These calculated values have been blurred a little, so none is exact

formula & case & functional & remark & fixed-charge binding energy (q = -1) [eV] \\
\hline
4H-SiC & Ti on Si's site next to interstitial N & approximate HSE06 & Ti_Si–N_i can rearrange into a lower defect; N_i can rearrange into a lower defect & 1.73 \\